Learned estimates of DFT results for known or invented materials (not calculations).

With ML-r²SCAN, we obtain for the crystalline Hf3Al/a-ZrO2 interface (remark: a learned potential made the glass; this method failed a lab check) an effective work function of 3.6 eV. Calculations on the crystalline HfMoC2/a-Al2O3 interface with ML-r²SCAN (remark: a learned potential made the glass; this method failed a lab check) yield an effective work function of 3.9 eV. Calculations on the crystalline Co3NbN4/a-HfO2 interface with ML-r²SCAN (remark: a learned potential made the glass; this method failed a lab check) yield an effective work function of 4.1 eV. With ML-r²SCAN, we obtain for crystalline IrW on amorphous Al2O3 (remark: a learned potential made the glass; this method failed a lab check) an effective work function of 4.8 eV. With ML-r²SCAN, we obtain for the crystalline NbPt/a-ZrO2 interface (remark: a learned potential made the glass; this method failed a lab check) an effective work function of 4.1 eV. Calculations on largely disordered AgCa on amorphous HfO2 with ML-r²SCAN (remark: a learned potential made the glass; this method failed a lab check) yield an effective work function of 3.3 eV. With ML-r²SCAN, we obtain for the largely disordered Lu3Pd/a-HfO2 interface (remark: a learned potential made the glass; this method failed a lab check) an effective work function of 3.3 eV. With ML-r²SCAN, we obtain for the crystalline Sc3Ca/a-ZrO2 interface, with 7 O/nm² at the interface (remark: a learned potential made the glass; this method failed a lab check) an effective work function of 3.4 eV.